# Predictions of a model fitted to DFT (not first-principles results)

formula  symmetry  method  shear sound velocity [km/s]
ScRh2Al5  I4/mmm, tetragonal  ML-r2SCAN  3.79
PdCu2Au2Cd2  C2/m, monoclinic  ML-r2SCAN  1.54